Neither calculated nor measured, every value below is a machine-learned model's estimate of what the named method would find. Some random noise has been added.

With ML-estimated hybrid DFT (HSE06), the binding energy (positive if they attract) (between neutral defects) for Pt_Si–P_Si in zinc-blende silicon carbide is about 2.2 eV.
At the ML-estimated hybrid DFT (HSE06) level, the binding energy for neutral defects (isolated defects minus complex) for Ge on Ca's site next to La on Ca's site in CaF2 (Fm-3m) is 1.5 eV.
We report the ML-estimated hybrid DFT (HSE06) binding energy (separated minus paired, all defects neutral) for the F_Mo substitutional defect in the first coordination shell of Li substituting for Te in single-layer molybdenum ditelluride as 2.8 eV.
Turning to an iron–hydrogen defect pair (Fe_B–H_N) in c-boron nitride, the ML-estimated hybrid DFT (HSE06) binding energy (positive if they attract) (between neutral defects) amounts to 2.1 eV.
Method: ML-estimated hybrid DFT (HSE06); property: association energy for neutral pair from neutral constituents (positive = bound); structure: interstitial Co next to interstitial Pd in zinc-blende InP (F-43m); value: 1.3 eV.
For reference, the ML-estimated hybrid DFT (HSE06) E<sub>bind</sub> (> 0 is attractive) for neutral pair from neutral constituents for Nb<sub>i</sub>–Au<sub>i</sub> in B3 aluminum arsenide is about 1.1 eV.
Applied to the Pt_i-Ru_i associate in cubic boron monoarsenide (F-43m), ML-estimated hybrid DFT (HSE06) gives the binding energy (positive if they attract) (between neutral defects) as 1.77 eV.
Entry for the Ni–Se complex (Ni_i–Se_O) in rutile (titanium(IV) oxide): ML-estimated hybrid DFT (HSE06) pairing energy for neutral defects (positive if bound) = 0.3 eV.
Note on the O vacancy complexed with Mg substituting for Be in bromellite (BeO): pairing energy (positive means attraction) for neutral defects with ML-estimated hybrid DFT (HSE06) is 0.5 eV.
The ML-estimated hybrid DFT (HSE06) number for the binding energy (positive if they attract) (between neutral defects) of the (N_O + Zrᵢ) complex in rhombohedral lanthanum aluminium oxide (R3̄c, rhombohedral) is 4.9 eV.
